Output of a DFT surrogate for known or invented materials (not first-principles results).

## Sc₆PtBi₂ (space group P-62m, No. 189)
ML-DFT (r2SCAN) results
highest plasma frequency: 3.07 eV

## TbIrGe₂ (space group Immm, No. 71)
ML-DFT (r2SCAN) results
highest plasma frequency: 4.54 eV

## Pd2CrSb (space group P4/mmm)
ML-DFT (r2SCAN) results
highest plasma frequency: 4.17 eV

## Al₁₂Zn₃Ni₁₆As₂Pd (space group Pmm2, No. 25)
ML-DFT (r2SCAN) results
highest plasma frequency: 5.39 eV

## YCo2Cu (space group R-3m)
ML-DFT (r2SCAN) results
highest plasma frequency: 3.68 eV

## Ba₂Ga₃Al₄As (space group P-4m2, No. 115)
ML-DFT (r2SCAN) results
highest plasma frequency: 5.15 eV

## NiPd₂As₂ (space group Immm, No. 71)
ML-DFT (r2SCAN) results
highest plasma frequency: 5.77 eV

## FeCu₂Ga₄ (space group C2/m, No. 12)
ML-DFT (r2SCAN) results
highest plasma frequency: 4.98 eV

## Zr₂TaC₃ (space group C2/m, No. 12)
ML-DFT (r2SCAN) results
highest plasma frequency: 5.55 eV

## Mg₄Pd₂In₅ (space group P2/m, No. 10)
ML-DFT (r2SCAN) results
highest plasma frequency: 6.66 eV

## Nb₁₁WB₁₂ (space group Imm2, No. 44)
ML-DFT (r2SCAN) results
highest plasma frequency: 4.52 eV

## Sr₂HoCu₃O₇ (space group Pmmm, No. 47)
ML-DFT (r2SCAN) results
highest plasma frequency: 3.59 eV

## Pr₇Co₆Al₇ (space group P4/mbm, No. 127)
ML-DFT (r2SCAN) results
highest plasma frequency: 1.73 eV

## TiZr5Ir2 (space group Pmmm)
ML-DFT (r2SCAN) results
highest plasma frequency: 3.34 eV

## SrZn₃ (space group R-3m, No. 166)
ML-DFT (r2SCAN) results
highest plasma frequency: 5.43 eV

## MgCoIr (space group P4/nmm, No. 129)
ML-DFT (r2SCAN) results
highest plasma frequency: 5.29 eV

## Au3MgPd8 (space group R3m)
ML-DFT (r2SCAN) results
highest plasma frequency: 4.83 eV

## Pb₂MnReO₆ (space group C2/m, No. 12)
ML-r²SCAN+U results
highest plasma frequency: 1.77 eV

## LaCu₃Au (space group I4mm, No. 107)
ML-DFT (r2SCAN) results
highest plasma frequency: 4.78 eV

## LaScCu₃ (space group Cmcm, No. 63)
ML-DFT (r2SCAN) results
highest plasma frequency: 4.24 eV

## LiAl₃H (space group P4/nmm, No. 129)
ML-DFT (r2SCAN) results
highest plasma frequency: 7.92 eV

## Au₅Zn₄Sn (space group P4/mmm, No. 123)
ML-DFT (r2SCAN) results
highest plasma frequency: 7.65 eV

## Ba₁₀Al₃O₁₁ (space group I4/mmm, No. 139)
ML-DFT (r2SCAN) results
highest plasma frequency: 1.61 eV

## Ir₃Au₁₂Ge (space group P4/mmm, No. 123)
ML-DFT (r2SCAN) results
highest plasma frequency: 4.94 eV

## Ag₃Pt₁₂Mg (space group P4/mmm, No. 123)
ML-DFT (r2SCAN) results
highest plasma frequency: 5.57 eV

## Co₃Ni₃C (space group P31m, No. 157)
ML-DFT (r2SCAN) results
highest plasma frequency: 3.93 eV

## Ca2ZnPtAl3Nb2 (space group P3m1)
ML-DFT (r2SCAN) results
highest plasma frequency: 3.34 eV

## Sc₂CuAg₃ (space group P4mm, No. 99)
ML-DFT (r2SCAN) results
highest plasma frequency: 4.37 eV

## CoPd₉Au₂ (space group P4/mmm, No. 123)
ML-DFT (r2SCAN) results
highest plasma frequency: 5.42 eV

## YPd2Rh5 (space group Immm)
ML-DFT (r2SCAN) results
highest plasma frequency: 4.98 eV

## Zr₅Ge₂Te (space group I4/mcm, No. 140)
ML-DFT (r2SCAN) results
highest plasma frequency: 2.73 eV

## Mg2IrO3 (space group Immm)
ML-DFT (r2SCAN) results
highest plasma frequency: 5.72 eV